Neural-network predictions.

With ML-r2SCAN with HSE06 band edges, we obtain for Pt<sub>Cd</sub> in orthorhombic CdSiAsP in I2<sub>1</sub>2<sub>1</sub>2<sub>1</sub> (remark: further charges may be stable) a (−/0) acceptor level above the valence band of 0.81 eV.